Approximate values from a learned model

ML-DFT-r2SCAN run on Ba3Pt2BrF10 (space group Pbca) finished: electron effective mass = 17 m0
ML-DFT-r2SCAN run on Sr2Ac4O5S3 (space group R-3m), (10-11) surface finished: E_surf = 0.9 J m-2